This document contains no calculations or measurements, only machine-learned estimates of what each named method would give. Some random noise has been added.

At the ML-predicted r2SCAN+rVV10 level, the work of adhesion (energy per area to part the interface into relaxed surfaces, leaving the impurity where the energy is lower) for the TiN(001)/tungsten carbide-type TaN(10-10) stack with sulfur impurities at 9.5e14 cm⁻² between the layers (remark: this method has passed no lab check, and failed one on pairs that react) is 0.5 J m⁻².
In this work, the relaxed separation work for the Co(0001)-on-CaF2(111) interface carrying chlorine at a dose of 6.6e14 cm^-2 (remark: this method failed a lab check: a work of adhesion's change between two substrates) at the ML-predicted r2SCAN+rVV10 level is about 0.3 J m⁻².
Within ML-predicted r2SCAN meta-GGA, the interfacial work of separation (both surfaces relaxed, impurity retained by the one that binds it more strongly) for an interface holding boron at 0.20 monolayer coverage between Ta(110) and Al-terminated Ti2AlN(0001) (remark: not checked against measurements) comes to 3.8 J m⁻².
Here the relaxed work of adhesion for Bi(0001) in contact with Sc-terminated ScB2(0001) across an interface containing hydrogen at 8.1 atoms per nm² (remark: this method has passed no lab check, and failed one on pairs that react) is given by ML-predicted r2SCAN+rVV10 as about 0.97 J m⁻².
With exchange and correlation described by ML-predicted r2SCAN+rVV10, the film-substrate work of separation (including relaxation, with the impurity remaining on the surface where it is more stable) for an interface holding 0.78 ML of oxygen between Ir(001) and β-gallia-type Al2O3(100) (remark: this method failed a lab check: a work of adhesion's change between two substrates) is 0.88 J m⁻².
According to ML-predicted r2SCAN+rVV10, the relaxed work of separation (cost per unit area of detaching the film, with the impurity on the more favourable face) for a layer of TiAl(101) on a substrate of polar orthorhombic hafnia-type ZrO2(210) with nitrogen impurities at 1.3e15 cm⁻² sandwiched between them (remark: this method failed a lab check: a work of adhesion's change between two substrates) equals 2.1 J m⁻².
For Pt(111) on rutile-type GeO2(110) with 12.6 atoms/nm² of carbon between them (remark: not checked against measurements), the ML-predicted r2SCAN meta-GGA relaxed interfacial work of separation is about 0.4 J m⁻².
ML-predicted r2SCAN+rVV10 predicts the relaxed work of separation (cost per unit area of detaching the film, with the impurity on the more favourable face) for the interface between RuAl(110) and SrHfO3(001) containing aluminum at a coverage of 0.44 ML (remark: this method failed a lab check: a work of adhesion's change between two substrates) to be about 2.10 J m⁻².
Turning to the Bi(0001)/Mo-terminated SrMoO3(001) stack with 6.4e14 atoms/cm² of silicon between the layers (remark: not checked against measurements), the ML-predicted r2SCAN meta-GGA relaxed separation energy per unit area amounts to 0.4 J m⁻².
Checked the ML-predicted r2SCAN meta-GGA interfacial work of separation for the interface between Pt(001) and SrHfO3(001) containing carbon at 10.6 atoms per nm² (remark: not checked against measurements) and got 1.59 J m⁻².
As for the Pd(001)/NbN(001) stack with chlorine at a coverage of 1/2 ML between the layers (remark: not checked against measurements), the interfacial work of separation with ML-predicted r2SCAN meta-GGA comes out at 0.4 J m⁻².
For W(110) on LaAlO3(11-20) with carbon at 7.4 atoms per nm² where the two meet (remark: not checked against measurements), the relaxed separation energy per unit area expected from ML-predicted r2SCAN meta-GGA is 1.0 J m⁻².
Within ML-predicted r2SCAN meta-GGA, the work of separation for VB(111) covered first with nitrogen at 10.0 atoms per nm² and then with Co(0001) (remark: not checked against measurements) comes to 3.3 J m⁻².
For Ir(001) bonded to TiO2-terminated BaTiO3(001) with 6.3e14 manganese atoms per square centimetre in between (remark: not checked against measurements), the ML-predicted r2SCAN meta-GGA relaxed separation work (lower of the values for leaving the impurity on the film or on the substrate) is about 2.35 J m⁻².
